* tetragonal Sr3Ga2Pb3S8 (space group No. 129): ML-HSE06 ε_inf 7.2
* Ac4Cu3WO12 (space group R-3c): ML-r2SCAN+U+rVV10 shear modulus G 56 GPa
* monoclinic SrSn3S4 (space group No. 6): ML-r2SCAN and r2SCAN+rVV10 total (electronic + ionic) dielectric constant 30
* rhombohedral BiGaO3 (space group No. 161), interchange of one Ga atom and one Bi atom, charge: 0: ML-r2SCAN formation energy of a pair of neighbouring anti-site defects 3.2 eV
* tetragonal LiBSe2(110) (space group No. 122): ML-r2SCAN ionization energy 5.7 eV
* Ti4InNi3AgOs7 (space group Cmmm): ML-r2SCAN estimated band gap 0.0 eV
* In5Sb4P (space group P1): ML-r2SCAN enthalpy of formation -0.2 eV atom⁻¹
* Zr2MoAl (space group P4/mmm): ML-r2SCAN enthalpy of formation -0.3 eV atom⁻¹
* monoclinic CaMg14FeS8O8 (space group No. 4): ML-r2SCAN+U enthalpy of formation -2.3 eV atom⁻¹
* InGaAs (In fraction 0.125)/InGaAs (In fraction 0.5) heterojunction, coherently strained to (001)-oriented Al0.75Ga0.25P: ML-HSE06 + SOC (remark: this method failed a lab check) CBO (In0.5Ga0.5As − In0.125Ga0.875As) -0.3 eV
* tetragonal titanium arsenide (TiAs) (space group No. 109), neutral V_Ti defect, Ti-rich conditions: ML-r2SCAN E_f 2.7 eV
* monoclinic C2H6NO4RbSe2 (space group No. 14): ML-HSE06 estimated band gap 5.2 eV